{"compound": "Sb2MgO4", "space_group": "I4/mmm, no. 139", "method": "ML-r2SCAN+U", "estimated smallest direct band-gap energy Eg,dir [eV]": 2.4}
{"compound": "La2SeO6", "space_group": "P212121, no. 19", "method": "ML-r²SCAN", "estimated smallest direct band-gap energy Eg,dir [eV]": 3.8}
{"compound": "MgBe2Si3N6", "space_group": "R3c", "method": "ML-r²SCAN", "estimated smallest direct band-gap energy Eg,dir [eV]": 4.5}
{"compound": "RbNaPu2Br8", "space_group": "P2/m", "method": "ML-r2SCAN+rVV10", "estimated smallest direct band-gap energy Eg,dir [eV]": 0.9}